Machine-learning estimates for possibly hypothetical materials.

When MgAu2GeS4 [P-42c] is calculated with ML-HSEsol, of the electrons alone, at long wavelengths, the refractive index is 2.38.

When TaTiAlO6 [P42nm] is calculated with ML-HSE06, of the electrons alone, at long wavelengths, the refractive index is 2.18.

We ran ML-HSE06 on CsClF4 [Immm] and found that its refractive index is 1.539.

We ran ML-HSE06 on NbSn2MnO8 [Cmmm] and found that its refractive index is 2.16.

We ran ML-HSE06, of the electrons alone, at long wavelengths on NbInMg2O6 [R3] and found that its refractive index is 1.99.

We ran ML-r2SCAN on Ba3Ta2O2(SbO4)4 [P-1] and found that its refractive index is 1.94.

We ran ML-r²SCAN+U and HSE06 on Ca2MnSn2O7 [P-421m] and found that its refractive index is 1.85.

We ran ML-r²SCAN and r²SCAN+rVV10 on K15RbH28Pd7Pt [C2/c] and found that its refractive index is 1.96.

When SnBa3O5 [Amm2] is calculated with ML-HSE06, the refractive index is 1.92.

When Si3WP6O24 [R3] is calculated with ML-r2SCAN, the refractive index is 1.71.

When CaAgCoF6 [P-1] is calculated with ML-HSE06, the refractive index is 1.622.

We ran ML-r²SCAN+U and HSE06 on VGaF3 [Imma] and found that its refractive index is 1.81.

We ran ML-r2SCAN on Pb2GeO4 [P21/c] and found that its refractive index is 2.13.

We ran ML-r2SCAN on K2In2B2P4O18H2 [P-1] and found that its refractive index is 1.601.

We ran ML-r²SCANh, of the electrons alone, at long wavelengths on BeLiP [F-43m] and found that its refractive index is 2.75.

We ran ML-r²SCAN+U and HSE06 on NiLi4TeO6 [P-1] and found that its refractive index is 1.82.

When LuScO3 [Pnma] is calculated with ML-HSE06, the refractive index is 2.02.

When thorium nitride chloride [P4/nmm] is calculated with ML-r²SCANh, of the electrons alone, at long wavelengths, the refractive index is 2.29.

We ran ML-r²SCAN+U and PBEsol+U on Ag2BGaO4 [P-3m1] and found that its refractive index is 2.39.

When IrHfLaO6 [P312] is calculated with ML-r²SCAN+U and HSE06, the refractive index is 2.28.

When Na4Ga3S3O12Br [P-43n] is calculated with ML-r2SCAN, the refractive index is 1.533.

When In2CdPdO6 [R3] is calculated with ML-r2SCAN, the refractive index is 2.52.

When CaNaB5O9 [P21/c] is calculated with ML-HSE06, the refractive index is 1.569.

When ZnGa18P18S [P1] is calculated with ML-r²SCANh, of the electrons alone, at long wavelengths, the refractive index is 2.94.